Output of a DFT surrogate for known or invented materials (not first-principles results).

Formula & Symmetry & System & Method & Diffusion barrier [eV] \\
\hline
CaY3Te3I2 & R3m & Te migration by the interstitial mechanism, path: the easiest & ML-r2SCAN+rVV10 on a learned potential's paths & 0.65 \\
rhombohedral CuNb$_{3}$Y$_{3}$C$_{6}$ & No. 160 & migration of the C vacancy, path: the easiest & ML-r2SCAN on a learned potential's paths & 2.45 \\
monoclinic ZrSc$_{5}$F$_{5}$ & No. 12 & migration of the F vacancy, path: the easiest & ML-r2SCAN on a learned potential's paths & 1.43 \\
tetragonal Gd$_{2}$Ca$_{3}$O$_{6}$ & No. 139 & interstitial Ca (Ca$_{\mathrm{i}}$) diffusion, ion charge: 2, path: the easiest & ML-HSE06 on a learned potential's paths & 0.68 \\
monoclinic RuNi$_{2}$In$_{2}$Lu$_{2}$O$_{11}$ & No. 14 & migration of the In vacancy, ion charge: 3, path: the easiest & ML-r2SCAN+U on a learned potential's paths & 1.89 \\
Tc & P63/mmc & Tc migration by the interstitial mechanism, path: the easiest & ML-r2SCAN on a learned potential's paths & 0.34 \\
hexagonal ZnKP$_{3}$O$_{9}$ & No. 188 & migration of the K vacancy, ion charge: 1, path: the easiest & ML-r2SCAN on a learned potential's paths & 0.99 \\
BaGd2O4 & Pnma & O migration by the vacancy mechanism, charge: -2, path: the easiest & ML-r2SCAN on a learned potential's paths & 0.55 \\
orthorhombic Nb$_{2}$ScO$_{6}$ & No. 60 & migration of the Sc vacancy, ion charge: 2, path: the easiest & ML-r2SCAN+U on a learned potential's paths & 2.26 \\
triclinic FeCoMg$_{3}$S$_{5}$ & No. 1 & migration of the Mg vacancy, ion charge: 1, path: the easiest & ML-HSE06 on a learned potential's paths & 0.67 \\
monoclinic MoCa$_{3}$O$_{6}$ & No. 14 & migration of the Ca vacancy, ion charge: 2, path: the easiest & ML-r2SCAN on a learned potential's paths & 0.96 \\
BaRuO3 & Pnma & O migration by the vacancy mechanism, path: the easiest & ML-r2SCAN on a learned potential's paths & 1.66 \\